Compound & Symmetry & Theory & Effective mass of electrons [m_0] \\
\hline
Na$_{3}$LaAc$_{2}$Te$_{6}$ & Cm & ML-r2SCAN+rVV10 & 0.58 \\
ordered Ge$_{0.125}$Si$_{0.875}$C & Pmm2 & ML-r2SCAN & 0.37 \\
InGaFe$_{4}$O$_{9}$ & P$\bar{3}$c1 & ML-r2SCAN & 6.1 \\
RbKPuF$_{6}$ & P$\bar{3}$1c & ML-r2SCAN+U & 48 \\
CsIn$_{3}$Sb$_{2}$Te$_{2}$ & I$\bar{4}$m2 & ML-r2SCAN & 0.089 \\
SrBrCl & P2$_{1}$/m & ML-r2SCAN+rVV10 & 0.46 \\
Tl2PbCuF6 & P4mm & ML-r2SCAN+rVV10 & 6.0 \\
CoZrF6 & R-3m & ML-r2SCAN+U & 22.6 \\
K2ScCu(NO2)6 & Fmmm & ML-r2SCAN & 4.1 \\
Ba5NbP5 & Pbcm & ML-r2SCAN & 1.18 \\
RbBeDyTe3 & Cmcm & ML-r2SCAN+rVV10 & 0.53 \\
Tl2AgH7 & C2/c & ML-r2SCAN & 0.42 \\